Machine-learning estimates, not calculations

crystal & functional & remark & result \\
\hline
rhombohedral B(10-11) covered by ε-ZnO2H2(010) & estimated r2SCAN+rVV10 & - & work of separation per unit area 3.35 J/m2 \\
Hf-terminated SrHfO3(101)–Al(001) interface & estimated r2SCAN+rVV10 & this method failed a lab check: a work of adhesion's change between two substrates & interface separation energy 1.48 J/m2 \\
Fm-3m Ca(111) on P6/mmm YbSi2(10-11) & estimated r2SCAN+rVV10 & - & work of separation per unit area 1.47 J/m2 \\
rhombohedral Bi(01-12) covered by cubic VN(100) & estimated r2SCAN+rVV10 & - & work of separation per unit area 0.8 J/m2 \\
hexagonal Mg(0001) covered by hexagonal LiPd(10-11) & estimated r2SCAN+rVV10 & - & work of separation per unit area 2.1 J/m2 \\
monoclinic PbTi3O7(100) covered by tetragonal TiGa3(001) & estimated r2SCAN+rVV10 & this method failed a lab check: work of separation & work of separation per unit area 1.51 J/m2 \\
trigonal CaMg2As2(10-11) covered by hexagonal Ti2InN(0001) & estimated r2SCAN+rVV10 & this method failed a lab check: work of separation & work of separation per unit area 1.97 J/m2 \\
R-3m RbNdO2(0001) on P63mc ZnS(10-10) & estimated r2SCAN+rVV10 & - & work of separation per unit area 0.45 J/m2 \\
cubic TiC(100) covered by delafossite PtCoO2(01-12) & estimated r2SCAN+rVV10 & - & work of separation per unit area 1.52 J/m2 \\
tetragonal WB(001) covered by CsCl-type PrCd(100) & estimated r2SCAN+rVV10 & - & work of separation per unit area 3.1 J/m2 \\
orthorhombic Sr2Ge(001) covered by cubic ThN(100) & estimated r2SCAN+rVV10 & this method failed a lab check: work of separation & work of separation per unit area 0.85 J/m2 \\
hexagonal Si3N4(10-10) covered by trigonal La2O2S(01-11) & estimated r2SCAN+rVV10 & - & work of separation per unit area 1.57 J/m2 \\